A fitted model's guesses for known or invented materials:

formula, symmetry, method, reflectivity at 633 nm [%]
Sc8InAl2, Immm, ML-DFT (r2SCAN), 54.6
N2Ni2Ga, Cmmm, ML-DFT (r2SCAN), 39.6
RhY4TeS2, P2/m, ML-r2SCAN+rVV10, 29.8
Ga2InPd3, P6/mmm, ML-DFT (r2SCAN), 61.9
La2IrO3, P63/mmc, ML-DFT (r2SCAN), 24.0
BiInPd4, C2/m, ML-DFT (r2SCAN), 62.0
NiLa4N2, Cmcm, ML-DFT (r2SCAN), 46.0
Ga2InTc, Cmcm, ML-DFT (r2SCAN), 49.2
Zn2Au3Mg2, C2/m, ML-DFT (r2SCAN), 76.3
Co5Ca2Si3, P-42m, ML-DFT (r2SCAN), 56.3
Sn2Cu10Li3Ba2, C2/m, ML-DFT (r2SCAN), 60.7
Ca9Ga5Ge2BiSb3, C2/m, ML-DFT (r2SCAN), 43.0